The sulfur self-interstitial (S_i) in CaSc2S4 (No. 62) (in the growth that favours it most) was studied in ML-r2SCAN with HSE06 band edges (remark: further charges may be stable), where its defect formation energy E^f for a mid-gap Fermi level equals 1.40 eV.
Within ML-r2SCAN+rVV10 with HSE06 band edges, Sb on Te's site in TiGeTe6 (C2/m) (in the growth that favours it most) (remark: further charges may be stable) is found to have a defect formation energy E^f for a mid-gap Fermi level of 0.50 eV.
Interstitial H in ScGa3O6 (Cm) was studied in an ML model of the study of a defect (r2SCAN, against HSE06's band edges) (remark: further charges may be stable), where its E_form (mid-gap Fermi level, growth conditions favoring the defect) equals -0.05 eV.
Within ML-r2SCAN with HSE06 band edges, Si on Al's site in CuAlO2 (P63/mmc) (in the growth that favours it most) (remark: further charges may be stable) is found to have a defect formation energy E^f for a mid-gap Fermi level of 2.03 eV.